Machine-learning estimates, not calculations

With estimated HSE06, we obtain for one Cu atom in place of a host B atom paired with Mo substituting for B at nearest-neighbour distance in zinc-blende BAs (remark: shallow levels aren't counted) a location of ε(+1/0) above the valence band edge of 0.87 eV.

With ML-predicted HSE06, we obtain for the Ag_Ca-Sb_Ca pair in CaF2 (space group Fm-3m) (remark: shallow levels aren't counted) a location of ε(-3/-4) above the valence band edge of 9.04 eV.

Calculations on interstitial Cu next to interstitial F in alpha-Al2O3 (space group R-3c) with ML-estimated HSE06 (remark: shallow levels aren't counted) yield a +2/+1 ionization level above the VBM of 1.35 eV.

Calculations on one O atom in an interstitial position with a single Cu interstitial as its nearest neighbour in monoclinic HfO2 with estimated HSE06 (remark: shallow levels aren't counted) yield a -1/-3 level, VBM-referenced of 5.25 eV.

Calculations on a complex of Au in place of one Ge atom and an extra, interstitial H atom in diamond-cubic Ge with ML-predicted HSE06 (remark: shallow levels aren't counted) yield a transition level for 0/-1 relative to the VBM of 0.36 eV.

With estimated HSE06, we obtain for C in place of one N atom next to a Ga atom occupying a Si site in β-Si3N4 (space group P63/m) (remark: shallow levels aren't counted) a ε(0/-1) referenced to the valence band edge of 2.06 eV.

Calculations on the Be_W-Sr_W complex in 2H-WSe2 with ML-HSE06 (remark: shallow levels aren't counted) yield a 0/-1 thermodynamic level (from VBM) of 0.59 eV.

Calculations on the nearest-neighbour configuration of interstitial Fe and F at a site normally held by O in alpha-SnO (space group P4/nmm) with ML-HSE06 (remark: shallow levels aren't counted) yield a +3/+2 level, VBM-referenced of 0.25 eV.

Calculations on oxygen at a carbon site beside silver in place of one carbon atom in 4H-SiC with ML-estimated HSE06 (remark: shallow levels aren't counted) yield a ε(+2/+1) above the valence band maximum of 0.58 eV.

With ML-HSE06, we obtain for an extra Na atom between lattice sites next to Zr on the Be sublattice in wurtzite BeO (remark: shallow levels aren't counted) a thermodynamic charge transition level (+2/+1) from the valence band of 5.33 eV.

With estimated HSE06, we obtain for the O vacancy with Nb at a site normally held by Y as its nearest neighbour in cubic Y2O3 (space group Ia-3) (remark: shallow levels aren't counted) a ε(0/-1) referenced to the valence band edge of 5.19 eV.

With surrogate HSE06, we obtain for a nearest-neighbor pair of a copper atom at an interstitial site and lithium on the gallium site in beta-Ga2O3 (space group C2/m) (remark: shallow levels aren't counted) a thermodynamic +2/+1 level above the valence band of 0.38 eV.

With surrogate HSE06, we obtain for a complex of Ca on the La site and an extra, interstitial F atom in rhombohedral LaAlO3 (space group R-3c) (remark: shallow levels aren't counted) a ε(-1/-2) referenced to the valence band edge of 1.22 eV.

With surrogate HSE06, we obtain for the Li_Ga-Ta_Ga pair in wurtzite GaN (remark: shallow levels aren't counted) a transition level above valence band (+1/0) of 0.39 eV.

With estimated HSE06, we obtain for Sc substituting for La directly beside I at a site normally held by O in hexagonal La2O3 (space group P-3m1) (remark: shallow levels aren't counted) an energy of the +5/+3 transition above the valence band top of 0.36 eV.

With ML-estimated HSE06, we obtain for a complex of substitutional La on the Sr sublattice and a Zr atom occupying a Sr site in tetragonal SrTiO3 (remark: shallow levels aren't counted) a +2/+1 level relative to the VBM of 3.31 eV.